Estimates, from a fitted model

For each compound: ML-estimated maximum zone-centre phonon frequency [cm^-1]; ML-estimated θ_D [K]; ML-estimated bulk modulus [GPa]; ML-estimated atomic volume Ω [Å³/atom]
NaNi0.67Sn1.33O4 (sodium nickel tin oxide): 730 460 137 11.82
ClFeGeO4: 910 360 56 15.02
GeMg2N2: 730 570 103 12.91
ZrMnZn2O6 (zirconium manganese zinc oxide): 730 500 179 10.69
La0.96Ce0.04RhGe3 (lanthanum cerium rhodium germanide): 270 300 99 19.64
KSeNO: 1300 190 16.7 21.0
RbIr2O5: 720 300 148 14.18
Li2Sr(HfO3)2: 780 460 121 12.11
Re2Pt3I12N2Cl8: 680 110 13.3 32.7
Rh4C3 (rhodium carbide): 830 400 238 11.03
intermetallic GdBiFe (F-43m, #216): 190 210 69 23.5
TbInSe3: 220 200 51 26.1
La3Se(BrO2)3: 770 260 64 19.20
MgF0.8Cl1.2: 470 390 44.3 17.24
Si1.72W0.28S4: 630 240 17.7 24.3
K4MgP2 (potassium magnesium phosphide) (R-3m, #166): 410 230 18.4 35.5